At the ML-r2SCAN level, a Pd2B/Ge(111) Schottky contact shows an interface energy of 0.2 J m-2.

According to ML-r2SCAN, a LaZn5/InP(100) Schottky contact has an interface energy of -0.1 J m-2.

At the ML-r2SCAN level, a NiZn/SiGe(100) Schottky contact shows an interface energy of 0.5 J m-2.

According to ML-r2SCAN, a NbB/GaN(10-10) Schottky contact has an interface energy of 2.0 J m-2.

According to ML-r2SCAN, a Pd/In2AsP(110) Schottky contact has an interface energy of -1.8 J m-2.

At the ML-r2SCAN level, an ErGa3/InGaP2(001) Schottky contact shows an interface energy of 0.0 J m-2.

According to ML-r2SCAN, an Ir2P/ZnS(001) Schottky contact has an interface energy of 1.2 J m-2.

According to ML-r2SCAN, a TiCu2Al/Si(110) Schottky contact, with Se segregated at the interface has an interface energy of 0.7 J m-2.